| Compound | Space group | Functional | Estimated electronic band gap [eV] |
|---|---|---|---|
| Zr5Re24 | I-43m | ML-DFT-r2SCAN | 0.00 |
| ZrCaC | P3m1 | ML-DFT-r2SCAN | 0.00 |